# ML estimates

Within ML-HSE06 hybrid DFT, Ba3SiMoO8 (R3m) is found to have an estimated E<sub>gap</sub> of 4.66 eV.

Within ML-DD-RSH-CAM with spin-orbit coupling, InHf3N5 (Cm) is found to have an estimated E<sub>gap</sub> of 2.54 eV.